Short answer: ML-estimated formation enthalpy of La$_{0.6}$Th$_{0.4}$Fe$_{2}$ is -0.02 eV/atom.